Estimated by a model fitted to DFT

LaMg (100) grown on NaHoS<sub>2</sub> (10-14)
functional: estimated r2SCAN+rVV10
remark: this method failed a lab check: work of separation
work of separation: 1.38 J/m²

CoSn<sub>2</sub> (101) grown on Ta<sub>4</sub>AlC<sub>3</sub> (0001)
functional: estimated r2SCAN+rVV10
work of separation: 3.18 J/m²

UO<sub>2</sub>F<sub>2</sub> (0001) grown on Ar (111)
functional: estimated r2SCAN+rVV10
work of separation: 0.13 J/m²

Ba<sub>2</sub>ZnN<sub>2</sub> (001) grown on SnF<sub>3</sub> (100)
functional: estimated r2SCAN+rVV10
work of separation: 1.55 J/m²

P-3m1 Co2AlSi2(0001) on Fm-3m ZrC(100)
functional: estimated r2SCAN+rVV10
work of separation: 2.72 J/m²

Ir (110) grown on Bi<sub>2</sub>O<sub>3</sub> (010)
functional: estimated r2SCAN+rVV10
remark: this method failed a lab check: work of separation
work of separation: 1.3 J/m²

Fm-3m K2S(110) on R-3c AlF3(01-12)
functional: estimated r2SCAN+rVV10
work of separation: 0.43 J/m²

MoSi<sub>2</sub> (110) grown on Mo<sub>2</sub>GaC (0001)
functional: estimated r2SCAN+rVV10
work of separation: 5.03 J/m²

Pnma SrRuO3(010) on I41/amd Sn(100)
functional: estimated r2SCAN+rVV10
work of separation: 1.77 J/m²

Cu (111)/LiGaO<sub>2</sub> (010) (β-NaFeO2 type)
functional: estimated r2SCAN+rVV10
remark: this method failed a lab check: a work of adhesion's change between two substrates
work of separation: 1.29 J/m²

CoB (110) grown on BaMoO<sub>3</sub> (100)
functional: estimated r2SCAN+rVV10
work of separation: 2.41 J/m²

I41/amd Sn(101) on Fm-3m Mg2Ge(110)
functional: estimated r2SCAN+rVV10
remark: this method failed a lab check: work of separation
work of separation: 1.14 J/m²